The numbers that follow are not calculations or measurements: all are machine-learned estimates of what the specified method would give. Some random noise has been added.

For reference, the ML-HSE06 binding energy (energy released when two neutral defects form a neutral pair) for the nearest-neighbour pair of S occupying one O site and Se occupying one O site in HfO2 (P21/c) is about 0.1 eV.
With exchange and correlation described by ML-HSE06, the neutral complex binding energy for a single Al atom replacing N paired with an extra Nb atom between lattice sites at nearest-neighbour distance in Si2N2O (Cmc21) is 3.3 eV.
The ML-HSE06 result for the defect-pair binding energy of a complex of the N_S substitutional defect and the B_Mo substitutional defect at nearest-neighbour separation in monolayer MoS2 (remark: all defects neutral) is about 1.0 eV.
The ML-HSE06 functional places the neutral complex binding energy for a single Mn interstitial next to one B atom in an interstitial position in CdTe at 3.17 eV.
Evaluating the neutral binding energy (referenced to the two isolated neutral defects, positive if pairing is favoured) for a complex of the Sc_i defect and the Cr interstitial at nearest-neighbour separation in Sc2O3 with ML-HSE06 gives -0.4 eV.
The value we adopt for the ML-HSE06 binding energy (drop in energy from two distant neutral defects to one neutral pair) of the nearest-neighbour configuration of Sb occupying one Sn site and the Al interstitial in rutile SnO2 is 0.0 eV.
ML-HSE06 puts the pair binding strength (energy by which the neutral pair lies below its separate neutral constituents) for one N atom in place of a host Se atom and one vanadium atom adsorbed on the sheet side by side in monolayer MoSe2 at about 2.1 eV.
We report the ML-HSE06 pair binding strength (energy by which the neutral pair lies below its separate neutral constituents) for a single Fe interstitial adjacent to the B_Sn substitutional defect in SnO as about 0.2 eV.
This section concerns interstitial Ru next to a single Bi atom replacing O in ZrSiO4 (I41/amd) (remark: all defects neutral), whose defect-pair binding energy in ML-HSE06 is 4.0 eV.
For a system consisting of interstitial Cr and H substituting for O on neighbouring sites in HfO2 (Pca21), the ML-HSE06 complex binding energy (sum of the two neutral formation energies minus that of the neutral pair) is 2.8 eV.
For substitutional N on the Se site with an extra B atom between lattice sites as its nearest neighbour in WSe2 (P63/mmc) (remark: all defects neutral), the defect-pair binding energy expected from ML-HSE06 is 1.9 eV.
